Approximate values from a learned model for real and hypothetical materials:

formula, method, valence band offset (ZnS relative to SnSe) [eV]
cubic zinc sulfide (110)/tin selenide (100) [Pnma] heterojunction, ML-r²SCAN+rVV10 with HSE06 band edges, -1.50